Calculated results with some random noise added

{"compound": "sapphire (Al2O3)", "system": "Ge on Al's site next to Ti on Al's site", "method": "approximate HSE06", "ε(-1/-2) − E_V [eV]": 6.8}